A fitted model's guesses for known or invented materials.

RbCu3Al4O8 in No. 89 | ML-r²SCAN shifted to the HSE06 gap | birefringence Δn at 589 nm 0.0212
Y3NIn2Al3 in No. 189 | ML-r2SCAN meta-GGA | mean interband ε″ (800–2500 nm) 28.7
CdGaPTe in No. 160 | ML-r²SCAN+rVV10 | net spin moment 0.000 μB per atom
In4Al2S9 in No. 4 | ML-r²SCAN+rVV10 shifted to the HSE06 gap | birefringence Δn at 589 nm 0.042
amorphous Si65Al30B5 oxynitride with 72% N | ML-r²SCAN+rVV10 (remark: a learned potential made the glass) | mean number of nearest neighbours around a cation 4.02
LaPtIn4 in Cmcm | ML-r2SCAN meta-GGA (remark: probably metallic, and in good metals electrons carry most of the heat) | amorphous limit of the lattice thermal conductivity 0.502 W/mK
Sc5O7(AsO3) in P21/c | ML-r²SCAN shifted to the HSE06 gap | α_direct at λ = 589 nm 0.0 per μm
Nb3NiAl3Ge2 in No. 189 | ML-r2SCAN meta-GGA | R(450 nm) 49.4 %